Approximate values from a learned model for known or invented materials.

Q: What does ML-DFT-r2SCAN give for a dilute Nb solute in In (I4/mmm)?
A: The enthalpy of solution from the pure element is 1.20 eV.

Task: estimate the ML-r²SCAN+rVV10 result for Sm2InBi5 (Cmmm, No. 65) (remark: 4f levels left out).
Answer: estimated energy gap 0.00 eV

Q: What does ML-r²SCAN+rVV10 give for K2HgSnS4 (I-4, No. 82)?
A: The B_0 is 26.2 GPa.

Q: What does ML-DFT-r2SCAN give for a crystalline OsTa/Al2O3 stack (remark: a learned potential made the glass)?
A: The work of adhesion W_ad for rigid separation is 3.31 J m⁻².

Q: What does ML-r²SCAN+rVV10 give for two-layer SiH (remark: this method failed a lab check)?
A: The work of adhesion (W_ad) is 0.155 J m⁻².

Task: estimate the ML-DFT-r2SCAN result for a crystalline W3Ta/Al2O3 stack, with 2 interfacial O atoms per nm² (remark: a learned potential made the glass; this method failed a lab check).
Answer: EWF 4.25 eV

Q: What does ML-DFT-r2SCAN give for the (1-10) surface of Ba2Mg2Ag2HgTe6 (P1)?
A: The ionisation energy is 4.99 eV.

Q: What does ML-G0W0 with spin-orbit coupling give for In3SbS4 (Pnma, No. 62)?
A: The estimated energy gap is 1.70 eV.

Q: What does ML-r²SCAN+rVV10 give for LaZn3As3 (R-3, No. 148) (temperature: 300 K)?
A: The lattice contribution to thermal conductivity in the isotopically pure limit is 2.98 W m-1 K-1.

Task: estimate the ML-r²SCAN with HSE06's shift result for amorphous Mo67Te28B5 oxide (remark: a learned potential made the glass; this method failed a lab check).
Answer: estimated optical band gap E_g from the Tauc plot 3.69 eV

Q: What does ML-r²SCAN+rVV10 give for the (150) surface of BaSrGeSe4 (P21/m)?
A: The E_surf is 0.41 J m⁻².

Q: What does ML-r²SCAN with HSE06's shift give for amorphous Ge36As10Se54 (remark: a learned potential made the glass; this method failed a lab check)?
A: The estimated optical band gap E_g from the Tauc plot is 1.23 eV.